Output of a DFT surrogate for materials that may not exist

Compound	Functional	Remark	Energy of formation [eV atom⁻¹]
amorphous Si48Al41Ti11 oxide	ML-r2SCAN	a learned potential made the glass	-3.0
amorphous Sc0.26Si0.27Al0.24Y0.23O1.64	ML-r2SCAN	a learned potential made the glass	-3.4
amorphous Si0.48Y0.33Mg0.19O1.65	ML-r2SCAN	a learned potential made the glass	-3.2
amorphous Si24Ga13Te63	ML-r²SCAN+D3	a learned potential made the glass	-0.1
amorphous Ge30Si32Se22Te16	ML-r²SCAN+D3	a learned potential made the glass	0.0
amorphous Si85Y15 oxynitride with 29% N	ML-r2SCAN	a learned potential made the glass	-2.4
amorphous silicon lanthanum oxynitride (Si0.89La0.11O1.367N0.385)	ML-r2SCAN	a learned potential made the glass	-2.5
amorphous S0.41As0.24Se0.24Sb0.06Ge0.05	ML-r²SCAN+D3	a learned potential made the glass	-0.1
amorphous Ge27S54Te19	ML-r²SCAN+D3	a learned potential made the glass	-0.2
amorphous Si47Al38Y15 oxide	ML-r2SCAN	a learned potential made the glass	-3.1
amorphous Mg51Al49 oxide	ML-r2SCAN	a learned potential made the glass	-3.0
amorphous P42Si10Se36Te12	ML-r²SCAN+D3	a learned potential made the glass	-0.1
amorphous Al11Ga8Se81	ML-r²SCAN+D3	a learned potential made the glass	-0.2
amorphous Si46Sr34Al13Ti7 oxide	ML-r2SCAN	a learned potential made the glass	-3.1
amorphous Ge34Si15Te51	ML-r²SCAN+D3	a learned potential made the glass	0.1
amorphous silicon yttrium oxynitride (Si0.77Y0.23O1.565N0.213)	ML-r2SCAN	a learned potential made the glass	-2.8
amorphous Te0.29Ga0.25Ge0.24Si0.22	ML-r²SCAN+D3	a learned potential made the glass	-0.1
amorphous As0.44Te0.38Ge0.18	ML-r²SCAN+D3	a learned potential made the glass	0.1
amorphous Te0.88S0.12	ML-r²SCAN+D3	a learned potential made the glass	0.1
amorphous Si81Mg19 oxynitride with 40% N	ML-r2SCAN	a learned potential made the glass	-2.1
amorphous As79Ga10La6Mg5 oxide	ML-r2SCAN	a learned potential made the glass	-2.0
amorphous Ge26Si15S59	ML-r²SCAN+D3	a learned potential made the glass	-0.4
amorphous Ge37Se29Te34	ML-r²SCAN+D3	a learned potential made the glass	0.0
amorphous Si71La16Al13 oxide	ML-r2SCAN	a learned potential made the glass	-3.1